Task: estimate the ML-hybrid DFT (HSE06) result for Ge₃TeS₂ in Cm.
Answer: predicted energy band gap 0.6 eV

Task: estimate the ML-DFT (r2SCAN) result for ZnP₂S₆ in C2/c.
Answer: ε(0) 9

Q: What does ML-DFT (r2SCAN) give for MgAl₂SiO₆ in Cmcm?
A: The E_f is -3.1 eV per atom.

Q: What does ML-HSE06+D3 give for PbSeO₃ in Pnma?
A: The predicted energy band gap is 4.4 eV.